ML-DFT (r2SCAN) predicts that YCu14Ru7O29 (Cmc21) has a G of 58 GPa.
ML-DFT (r2SCAN) gives the Ru₃Mo–a-ZrO₂ interface (remark: a learned potential made the glass) an unrelaxed work of separation of 2.3 J/m^2.
ML-DFT (r2SCAN) predicts that Hg in the Cu matrix (T = 500 K) has an intergranular segregation free energy of -0.5 eV.
ML-DFT (r2SCAN) gives Ti₉Zn₂Zr (P4/mmm, no. 123) a formation energy per atom of -0.1 eV atom⁻¹.
ML-r2SCAN+rVV10 gives Li7Th7Ga7TcCl45 (C2/m) a G of 8 GPa.
ML-GW (G₀W₀@r2SCAN) gives Pr₁₇Nd₆LaO₃₆ (P1, no. 1) (remark: 4f levels left out) an estimated bandgap energy of 5.7 eV.
ML-r2SCAN with HSE06's shift gives amorphous hafnium-germanium-selenium (12 at.% Hf, 39 at.% Ge and 49 at.% Se) (remark: a learned potential made the glass; this method failed a lab check) an estimated optical band gap E_g from the Tauc plot of 1.1 eV.
ML-r2SCAN+rVV10 gives Ge₃Sb₂Se₅S₆ (C2/m, no. 12) a G of 11 GPa.
ML-HSE06+SOC gives the GaSb₀.₄₃₇₅As₀.₅₆₂₅/Ga₀.₂₅In₀.₇₅As heterojunction (substrate: In₀.₃₇₅Al₀.₆₂₅As(001)) (remark: this method failed a lab check) a conduction band offset (In₀.₇₅Ga₀.₂₅As relative to GaAs₀.₅₆₂₅Sb₀.₄₃₇₅) of -0.6 eV.
ML-r2SCAN and r2SCAN+rVV10 gives SrCaZnAsP (Cmc2₁, no. 36) a high-frequency dielectric constant of 9.
ML-DFT (r2SCAN) predicts that Ge₁₁In₉Ga₄ (Cmmm, no. 65) has an estimated bandgap energy of 0.0 eV.
ML-DFT (r2SCAN) predicts that Ba3SrCd4Ga4Bi8 (R-3m) has a bulk modulus B_0 of 36 GPa.
ML-r2SCAN+rVV10 predicts that amorphous Ge47Sn15S18Se20 (remark: a learned potential made the glass) has a density of 4.9 g/cm^3.
an ML model of a dielectric-dependent hybrid+SOC gives the Ca₀.₅Ba₀.₅HfO₃/LaScO₃ heterojunction (substrate: SrTiO₃(001)) (remark: this method failed a lab check) a valence band offset (Ba₀.₅Ca₀.₅HfO₃ relative to LaScO₃) of -0.5 eV.
ML-r2SCAN with HSE06 band edges predicts that a native oxygen interstitial (Oᵢ) in Cu₂SiO₃ (Cmc2₁, no. 36) (in the growth that favours it most) (remark: further charges may be stable) has a formation energy for E_F in the middle of the band gap of 1.2 eV.
ML-hybrid DFT (HSE06) predicts that Rb₅SiPb₈ (101̄1) (R3̄m, no. 166) (from the bulk band edges) has an ionization potential of 2.5 eV.